Estimated by a model fitted to DFT

Within ML-estimated r2SCAN+rVV10, P63/mmc VP(10-10) on I4/mmm La2O2Te(103) (remark: this method failed a lab check: work of separation) is found to have an interfacial work of separation of 0.7 J/m².
Within ML-estimated r2SCAN+rVV10, Pnma NaMgF3(001) on P-43m Cu3VSe4(110) is found to have an interfacial work of separation of 0.6 J/m².
Within ML-estimated r2SCAN+rVV10, germanium dioxide (100) (P4_2/mnm) with a Pd7Se2(001) (P2_1/c) overlayer (remark: this method failed a lab check: work of separation) is found to have an interfacial work of separation of 0.6 J/m².
P63/mmc Mo2GaC(0001) on Pnma GdAlO3(110) was studied in ML-estimated r2SCAN+rVV10 (remark: this method failed a lab check: work of separation), where its interfacial work of separation equals 2 J/m².
Within ML-estimated r2SCAN+rVV10, bismuth triiodide (0001) (R-3) with a neodymium(0001) (P6_3/mmc) overlayer (remark: this method failed a lab check: work of separation) is found to have an interfacial work of separation of 1.3 J/m².
Within ML-estimated r2SCAN+rVV10, Pm-3m BaSnO3(110) on P-3m1 BaMg2Bi2(0001) is found to have an interfacial work of separation of 1.2 J/m².
tungsten diboride (0001) (P6_3/mmc) with an YGa2(10-11) (P6/mmm) overlayer was studied in ML-estimated r2SCAN+rVV10, where its interfacial work of separation equals 3.6 J/m².
Within ML-estimated r2SCAN+rVV10, thorium mononitride (100) (Fm-3m) with a lutetium(0001) (P6_3/mmc) overlayer is found to have an interfacial work of separation of 2.2 J/m².
Within ML-estimated r2SCAN+rVV10, P-6m2 NbN(10-11) on Cmcm Y3Ge4(001) is found to have an interfacial work of separation of 3.1 J/m².
yttrium phosphide (100) (Fm-3m) with a tungsten(100) (Im-3m) overlayer was studied in ML-estimated r2SCAN+rVV10, where its interfacial work of separation equals 2.8 J/m².
Within ML-estimated r2SCAN+rVV10, Mg(0001) on LaOBr(001) (matlockite structure) (remark: this method failed a lab check: a work of adhesion's change between two substrates) is found to have an interfacial work of separation of 0.2 J/m².
Within ML-estimated r2SCAN+rVV10, Fd-3m YIr2(110) on P63/mmc Ti2InN(0001) is found to have an interfacial work of separation of 5 J/m².
barium stannate (100) (Pm-3m) with a PaAs(100) (Fm-3m) overlayer was studied in ML-estimated r2SCAN+rVV10 (remark: this method failed a lab check: work of separation), where its interfacial work of separation equals 2.6 J/m².
barium selenide (100) (Fm-3m) with a CaTi2O4(001) (Cmcm) overlayer was studied in ML-estimated r2SCAN+rVV10 (remark: this method failed a lab check: work of separation), where its interfacial work of separation equals 1.2 J/m².
Within ML-estimated r2SCAN+rVV10, Nb21S8(100) (I4/m) with a Mo3Ge(100) (Pm-3n) overlayer is found to have an interfacial work of separation of 3.8 J/m².
tantalum phosphide (001) (I4_1md) with an yttrium monoselenide (100) (Fm-3m) overlayer was studied in ML-estimated r2SCAN+rVV10, where its interfacial work of separation equals 2.3 J/m².